Crystal; Symmetry; Case; Theory; Remark; Result
monoclinic PdAg2Zn4; P2/m; -; ML-DFT-r2SCAN; -; E_form -0.16 eV per atom
rhombohedral Ba3Al3As5; R-3c; Ti incorporated on the Ba sublattice, at the allowed chemical potentials that minimize its formation energy; ML-r²SCAN+rVV10 with HSE06 band edges; further charges may be stable; formation energy with the Fermi level at midgap 1.74 eV
AgMg (110)/MgTiO3 (10−14) interface; -; -; ML-r²SCAN+rVV10; this method failed a lab check; W_sep 1.05 J m⁻²
tetragonal Bi15ScV16O64; I-4m2; -; ML-DFT-HSE06; -; total (electronic + ionic) dielectric constant 39.1
crystalline Re3W/a-HfSiO4 stack; -; -; ML-DFT-r2SCAN; a learned potential made the glass; W_sep (unrelaxed) 1.52 J m⁻²
orthorhombic LuCu6In6; Immm; -; ML-DFT-r2SCAN; -; bulk modulus 100 GPa
rhombohedral Re3Ag2AuO12; R-3; -; ML-r²SCAN+U+rVV10; -; bulk modulus 31.5 GPa
triclinic Ti4V3Ga2Si3; P-1; -; ML-DFT-r2SCAN; -; unscreened plasma frequency 1.94 eV